Estimates from a network trained on simulations for real and hypothetical materials (not calculations)

| Compound | Symmetry | Case | Method | Remark | Result |
|---|---|---|---|---|---|
| Cd2O4Ti | No. 137 | - | ML-r2SCAN+U | - | estimated band gap 2.1 eV |
| NiAl(110) on a C49-type ZrSi2(001) substrate | - | - | ML-r2SCAN+rVV10 | this method failed a lab check | work of separation 2.7 J/m² |
| CaMgP2O7 | P-1 | Li on Ca's site | ML-r2SCAN with HSE06 band edges | further charges may be stable | transition level above valence band (0/-1) 1.8 eV |
| a-B-Ti-Al-Ge-O (cation ratio B:Ti:Al:Ge = 46:27:19:8) | - | - | ML-r2SCAN+rVV10 | a learned potential made the glass | density 2.8 g/cm³ |